Estimated by a model fitted to DFT

When the (N_{i}–F_{As}) defect complex in ZB GaAs is calculated with ML-estimated HSE06, the binding energy Eb (> 0 is attractive) for Fermi energy at mid-gap is 2.25 eV. When the (Nb_{W}–Hf_{W}) defect complex in 2H-WS2 (space group P63/mmc) is calculated with ML-predicted HSE06, the binding energy Eb (> 0 is attractive) for Hf_{W}⁰ + Nb_{W}¹⁻ ⇌ (Hf_{W}-Nb_{W})¹⁻ is -0.05 eV. We ran ML-estimated HSE06 on P on O's site next to Ti on Cu's site in Cu2O (space group Pn-3m) and found that its binding energy Eb (> 0 is attractive) for Fermi energy at the conduction band edge is 0.72 eV. When the (Mo_{La}–Al_{La}) defect complex in hexagonal La2O3 is calculated with estimated HSE06, the binding energy Eb (> 0 is attractive) for Al_{La}¹⁻ + Mo_{La}²⁻ ⇌ (Al_{La}-Mo_{La})³⁻ is 0.32 eV.